Output of a DFT surrogate for possibly hypothetical materials (not first-principles results)

## Bi (0001) on top of X2 oxyorthosilicate-type Y2SiO5 (−111)
ML-r2SCAN+rVV10 with HSE06 band edges results
Schottky barrier to the conduction band: 3.33 eV

## titanium tin palladium oxide (Ti6Sn3Pd3O22) (P-31m)
ML-r2SCAN+rVV10, averaged at 300 K results
average hole effective mass: 6.3 m0